ML-r2SCAN with hybrid band edges predicts that a-Hf0.7B0.3O1.85 deposited on 4H-SiC (remark: a learned potential made the glass; this method failed a lab check) has an electron barrier of 1.25 eV. ML-r2SCAN with hybrid band edges gives a-TbO1.29N0.14 deposited on 1L WSe2 (remark: a learned potential made the glass; this method failed a lab check; 4f levels left out) an electron barrier of 2.51 eV. ML-r2SCAN with hybrid band edges gives a-ScO1.29N0.14 deposited on 1L MoTe2 (remark: a learned potential made the glass; this method failed a lab check) an electron barrier of 2.23 eV. ML-r2SCAN with hybrid band edges gives a-Sn0.6La0.4O1.8 deposited on 4H-SiC (remark: a learned potential made the glass; this method failed a lab check) an electron barrier of -1.17 eV. ML-r2SCAN with hybrid band edges gives a-Hf0.5Pr0.5O1.5N0.17 deposited on 4H-SiC (remark: a learned potential made the glass; this method failed a lab check; 4f levels left out) an electron barrier of 0.36 eV. ML-r2SCAN with hybrid band edges gives amorphous Y2O3 on monolayer MoTe2 (remark: a learned potential made the glass; this method failed a lab check) an electron barrier of 2.77 eV. ML-r2SCAN with hybrid band edges gives amorphous Si0.6Hf0.4O2 on monolayer WSe2 (remark: a learned potential made the glass; this method failed a lab check) an electron barrier of 1.85 eV. ML-r2SCAN with hybrid band edges predicts that a-La2Sn2O7 deposited on 4H-SiC (remark: a learned potential made the glass; this method failed a lab check) has an electron barrier of -0.93 eV. ML-r2SCAN with hybrid band edges predicts that a-Al0.8Lu0.2O1.29N0.14 deposited on GaN (remark: a learned potential made the glass; this method failed a lab check) has an electron barrier of 2.11 eV. ML-r2SCAN with hybrid band edges gives a-Zr0.6Dy0.4O1.54N0.17 deposited on GaSb (remark: a learned potential made the glass; this method failed a lab check; 4f levels left out) an electron barrier of 1.82 eV. ML-r2SCAN with hybrid band edges predicts that a-ScO0.6N0.6 deposited on 4H-SiC (remark: a learned potential made the glass; this method failed a lab check) has an electron barrier of -0.32 eV. ML-r2SCAN with hybrid band edges predicts that amorphous Si0.8Sm0.2O1.9 on Ga2AsSb (remark: a learned potential made the glass; this method failed a lab check; 4f levels left out) has an electron barrier of 3.64 eV. ML-r2SCAN with hybrid band edges gives amorphous Ti0.9Sn0.1O1.63N0.18 on 4H-SiC (remark: a learned potential made the glass; this method failed a lab check) an electron barrier of -0.61 eV. ML-r2SCAN with hybrid band edges gives a-Si0.9B0.1O0.78N0.78 deposited on 4H-SiC (remark: a learned potential made the glass; this method failed a lab check) an electron barrier of 2.44 eV. ML-r2SCAN with hybrid band edges predicts that a-B2Ba2O5 deposited on Ge (remark: a learned potential made the glass; this method failed a lab check) has an electron barrier of 2.80 eV. ML-r2SCAN with hybrid band edges gives a-Ta2O5 deposited on InGaP2 (remark: a learned potential made the glass; this method failed a lab check) an electron barrier of 1.17 eV. ML-r2SCAN with hybrid band edges predicts that amorphous CaO on SiGe (remark: a learned potential made the glass; this method failed a lab check) has an electron barrier of 1.43 eV. ML-r2SCAN with hybrid band edges predicts that a-Al0.5Si0.5O1.5N0.17 deposited on 1L WSe2 (remark: a learned potential made the glass; this method failed a lab check) has an electron barrier of 1.66 eV. ML-r2SCAN with hybrid band edges predicts that a-Ti0.9Ga0.1O1.95 deposited on 4H-SiC (remark: a learned potential made the glass; this method failed a lab check) has an electron barrier of -0.34 eV. ML-r2SCAN with hybrid band edges gives amorphous Si0.6Nb0.4O2.2 on 4H-SiC (remark: a learned potential made the glass; this method failed a lab check) an electron barrier of 0.69 eV. ML-r2SCAN with hybrid band edges gives a-Al0.7B0.3O1.5 deposited on 4H-SiC (remark: a learned potential made the glass; this method failed a lab check) an electron barrier of 1.51 eV. ML-r2SCAN with hybrid band edges predicts that amorphous Al0.9Si0.1O1.55 on SiGe (remark: a learned potential made the glass; this method failed a lab check) has an electron barrier of 2.19 eV. ML-r2SCAN with hybrid band edges predicts that a-Ba2In2O5 deposited on InSb (remark: a learned potential made the glass; this method failed a lab check) has an electron barrier of 1.42 eV. ML-r2SCAN with hybrid band edges gives a-Si0.9Ba0.1O1.9 deposited on 1L MoS2 (remark: a learned potential made the glass; this method failed a lab check) an electron barrier of 2.91 eV. ML-r2SCAN with hybrid band edges predicts that a-Hf0.7Sc0.3O1.59N0.18 deposited on SiGe (remark: a learned potential made the glass; this method failed a lab check) has an electron barrier of 1.81 eV. ML-r2SCAN with hybrid band edges gives amorphous P0.7In0.3O2.2 on monolayer MoSe2 (remark: a learned potential made the glass; this method failed a lab check) an electron barrier of 0.98 eV. ML-r2SCAN with hybrid band edges gives a-Nd0.8Hf0.2O1.6 deposited on InAlAs2 (remark: a learned potential made the glass; this method failed a lab check; 4f levels left out) an electron barrier of 1.75 eV. ML-r2SCAN with hybrid band edges predicts that a-Al0.5P0.5O1.45N0.36 deposited on 4H-SiC (remark: a learned potential made the glass; this method failed a lab check) has an electron barrier of 2.45 eV. ML-r2SCAN with hybrid band edges gives a-YTaO4 deposited on 4H-SiC (remark: a learned potential made the glass; this method failed a lab check) an electron barrier of 0.25 eV. ML-r2SCAN with hybrid band edges predicts that a-Si0.7Zn0.3O1.7 deposited on GaN (remark: a learned potential made the glass; this method failed a lab check) has an electron barrier of 2.64 eV. ML-r2SCAN with hybrid band edges gives a-Er0.5Zn0.5O0.91N0.23 deposited on 1L WS2 (remark: a learned potential made the glass; this method failed a lab check; 4f levels left out) an electron barrier of 1.60 eV. ML-r2SCAN with hybrid band edges predicts that a-Al0.9In0.1O1.5 deposited on 4H-SiC (remark: a learned potential made the glass; this method failed a lab check) has an electron barrier of 0.00 eV.